Compound & Theory & Electron barrier [eV] \\
\hline
Ta(110) on Ga2O3(100) (β-gallia structure) & ML-r²SCAN+rVV10 with HSE06 band edges & 0.18 \\
Mg(0001)/orthorhombic perovskite-structured YAlO$_3$(100) interface & ML-r²SCAN+rVV10 with HSE06 band edges & 2.41 \\